According to ML-r²SCAN+rVV10, CrSbTe4 [C2/m] has an estimated VBM–CBM gap of 0.00 eV. At the ML-DFT-r2SCAN level, LiCd4Si8Ag5Ru6 [C2/m] shows an estimated VBM–CBM gap of 0.00 eV.